Estimates, from a fitted model

compound | ML-estimated mean atomic volume [Å³ per atom]
TlO2 13.23
In5Co36Ir8 12.72
Zr2Zn3Sn 18.22
Rb2NaMnGe4 29.4
ReH8C0.06I6N1.94 20.8
SmFe2Si2 15.71
NdO0.8F0.2BiS2 22.0
LaSb3Ru 24.7